Within ML-r²SCAN+D3, melt-quenched amorphous Se0.5Ga0.35Te0.15 (remark: a learned potential made the glass) is found to have a predicted energy gap excluding band tails of 1.62 eV.
the cubic BaZrO3(110)/α-GaGeTe(0001) heterojunction was studied in ML-r²SCAN+rVV10 with HSE06 band edges, where its valence band lineup (BaZrO3 measured from GaGeTe) equals -2.35 eV.